Within ML-r2SCAN+rVV10, 1L-ZrSe3 in contact with NiSi2(110) is found to have a Wad (unrelaxed) of 0.72 J/m2. Within ML-r2SCAN+rVV10, 1L-InSe in contact with Cd(10-10) is found to have a Wad (unrelaxed) of 0.34 J/m2. Within ML-r2SCAN+rVV10, 1L-ZrNCl in contact with Sn(101) is found to have a Wad (unrelaxed) of 0.26 J/m2. monolayer SnS2 on Cu(111) was studied in ML-r2SCAN+rVV10, where its Wad (unrelaxed) equals 1.96 J/m2. 1L-PdS2 in contact with NbS2 was studied in ML-r2SCAN+rVV10, where its Wad (unrelaxed) equals 0.31 J/m2. Within ML-r2SCAN+rVV10, 1L-PtSe2 in contact with Pd(100) is found to have a Wad (unrelaxed) of 1.79 J/m2. 1L-SnS2 in contact with CuZn(110) was studied in ML-r2SCAN+rVV10, where its Wad (unrelaxed) equals 4.73 J/m2. Within ML-r2SCAN+rVV10, 1L-Sb2Te3 in contact with TiN(100) is found to have a Wad (unrelaxed) of 0.70 J/m2. 1L-Bi2Se3 in contact with As(01-12) was studied in ML-r2SCAN+rVV10, where its Wad (unrelaxed) equals 0.33 J/m2. Within ML-r2SCAN+rVV10, 1L-WSi2N4 in contact with Mo(110) is found to have a Wad (unrelaxed) of 0.88 J/m2. Within ML-r2SCAN+rVV10, 1L-HfSe2 in contact with Ti2CCl2 is found to have a Wad (unrelaxed) of 0.24 J/m2. monolayer ZrSe2 on Os(0001) was studied in ML-r2SCAN+rVV10, where its Wad (unrelaxed) equals 1.47 J/m2.